Neural-network predictions for possibly hypothetical materials.

With ML-HSE06, we obtain for In$_2$Pt$_5$Si in Pbam, orthorhombic an estimated band gap of 0.00 eV.
With ML-HSE06, we obtain for HfMg$_3$Si$_4$Rh$_4$ in Cm, monoclinic an estimated band gap of 0.00 eV.